compound & symmetry & system & functional & result \\
\hline
Rb$_{2}$KI$_{3}$ & P$\bar{3}$m1 & vacancy-mediated potassium self-diffusion, ion charge: 1, path: the easiest & ML-r2SCAN+rVV10 on a learned potential's paths & activation energy for migration 0.69 eV \\
LaMg3Bi3 & P63/m & - & ML-r2SCAN+rVV10 & isotope-pure κ$_{ph}$ at T = 300 K, averaged over directions (BTE, r2SCAN) 1.50 W m-1 K-1 \\